Values estimated by a neural network for possibly hypothetical materials.

| formula | method | remark | result |
|---|---|---|---|
| film of Fddd Sc₂S₃(001) on I4/mmm Zr₂N₂Te(102) | ML-r2SCAN+rVV10 with HSE06 band edges | - | valence band offset Ev(Sc₂S₃) − Ev(Zr₂N₂Te) -1.24 eV |
| Fm-3m Mg2Ge(111) on P-3m1 MgI2(0001) | ML-r2SCAN+rVV10 with HSE06 band edges | - | valence band offset Ev(Mg₂Ge) − Ev(MgI₂) 3.84 eV |
| film of I4₁/a CaMoO₄(112) on P6₃/mmc MoSe₂(0001) | ML-r2SCAN+rVV10 with HSE06 band edges | - | valence band offset Ev(CaMoO₄) − Ev(MoSe₂) -3.07 eV |
| film of I4/m Ga₂Te₅(101) on R3̄c Al₂O₃(011̄2) | ML-r2SCAN+rVV10 with HSE06 band edges | - | valence band offset Ev(Ga₂Te₅) − Ev(Al₂O₃) 3.33 eV |
| film of Pm3̄m SrTiO₃(100) on F4̄3m GaN(100) | ML-r2SCAN+rVV10 with HSE06 band edges | - | valence band offset Ev(SrTiO₃) − Ev(GaN) -0.63 eV |
| film of Fd3̄m ZnGa₂O₄(110) on F4̄3m CdSe(110) | ML-r2SCAN+rVV10 with HSE06 band edges | - | valence band offset Ev(ZnGa₂O₄) − Ev(CdSe) -2.01 eV |
| Fm-3m Cs2GeF6(110) on P-4m2 InGaAs2(100) [zincblende (110)], fit 2 | ML-r2SCAN+rVV10 with HSE06 band edges | - | valence band offset Ev(Cs₂GeF₆) − Ev(InGaAs₂) -6.07 eV |
| R3c BiAlO3(11-20) on Fm-3m MgO(100) | ML-r2SCAN+rVV10 with HSE06 band edges | - | valence band offset Ev(BiAlO₃) − Ev(MgO) -0.16 eV |
| P-1 HfZrO4(110) [baddeleyite (110)] on P4/nmm TmOI(001) | ML-r2SCAN+rVV10 with HSE06 band edges | 4f levels left out | valence band offset Ev(HfZrO₄) − Ev(TmOI) 0.21 eV |
| film of R3̄m Ba₃P₂O₈(0001) on Pmc2₁ ScAlN₂(010) [wurtzite (10-10)], coincidence cell 2 | ML-r2SCAN+rVV10 with HSE06 band edges | - | valence band offset Ev(Ba₃P₂O₈) − Ev(ScAlN₂) -2.92 eV |
| film of Fm3̄m NaBr(110) on P4₁2₁2 SiO₂(100), coincidence cell 2 | ML-r2SCAN+rVV10 with HSE06 band edges | - | valence band offset Ev(NaBr) − Ev(SiO₂) 1.91 eV |
| film of R3m GeTe(112̄0) on R3̄c Al₂O₃(112̄3), coincidence cell 2 | ML-r2SCAN+rVV10 with HSE06 band edges | - | valence band offset Ev(GeTe) − Ev(Al₂O₃) 3.63 eV |
| Fm-3m Ar(100) on I-4 Cu2ZnSnS4(100) | ML-r2SCAN+rVV10 with HSE06 band edges | - | valence band offset Ev(Ar) − Ev(Cu₂ZnSnS₄) -4.57 eV |
| P63/mmc BN(0001) on C2/c BiVO4(010) | ML-r2SCAN+rVV10 with HSE06 band edges | - | valence band offset Ev(BN) − Ev(BiVO₄) 1.17 eV |
| film of Fd3̄m La₂Zr₂O₇(110) on Fm3̄m Cs₂SnCl₆(110) | ML-r2SCAN+rVV10 with HSE06 band edges | - | valence band offset Ev(La₂Zr₂O₇) − Ev(Cs₂SnCl₆) 1.72 eV |
| film of P4₂/mnm GeO₂(110) on Pnma Sr₂Si(001) | ML-r2SCAN+rVV10 with HSE06 band edges | - | valence band offset Ev(GeO₂) − Ev(Sr₂Si) -3.42 eV |